{"compound": "junction between Hg0.1875Zn0.8125S0.8125Te0.1875 and Zn0.75Mg0.25Se grown on Al0.5625Ga0.4375As(110)", "method": "ML-HSE06+SOC", "remark": "this method failed a lab check", "electron barrier from the first layer into the second layer [eV]": 0.51}
{"compound": "melt-quenched amorphous Al2O3-doped SiO2 (2 mol% Al2O3)", "method": "ML-r²SCAN", "remark": "a learned potential made the glass", "predicted E_gap (incl. tail states) [eV]": 5.23}